1. TmAlO<sub>3</sub> [P6<sub>3</sub>/mmc]: ML-r2SCAN shear elastic modulus 101 GPa
2. Al<sub>4</sub>In<sub>5</sub>Co<sub>2</sub>Au<sub>3</sub>Se<sub>16</sub> [P4<sub>2</sub>/mnm]: ML-r2SCAN shear elastic modulus 18 GPa